Approximate values from a learned model for possibly hypothetical materials

Compound & Space group & System & Theory & Work function [eV] \\
\hline
NbWTe4 & Pmn21 & (110) surface & ML-r²SCAN+rVV10 & 4.87 \\
orthorhombic Pd$_5$Sb$_2$ (112) & Ibam & - & ML-r2SCAN & 4.69 \\
monoclinic BaRu$_2$O$_8$ (31-2) & C2/m & - & ML-r2SCAN & 5.88 \\
cubic Fe$_6$CoCu (211) & Pm-3 & - & ML-r2SCAN & 4.25 \\
orthorhombic Y$_2$C$_2$Te (201) & Cmcm & - & ML-PBEsol & 3.00 \\
tetragonal Hf$_4$CoGe (110) & I422 & - & ML-r2SCAN & 3.51 \\
rhombohedral Sr$_3$Mg$_2$Ag$_7$ (10-14) & R-3m & - & ML-r2SCAN & 2.97 \\
tetragonal La$_4$Th$_6$Mg$_{18}$ScSi$_3$ (001) & I4$_1$/amd & - & ML-r2SCAN & 3.10 \\
tetragonal Ca$_5$V$_2$CuBiSb$_3$ (001) & P-4m2 & - & ML-PBEsol & 2.56 \\
La3PtCu & C2/m & (001) surface & ML-r2SCAN & 2.73 \\
tetragonal MgRu$_5$As (101) & P4/mmm & - & ML-r2SCAN & 4.31 \\
CaMnTiN3 & Pnma & (110) surface & ML-r2SCAN & 3.31 \\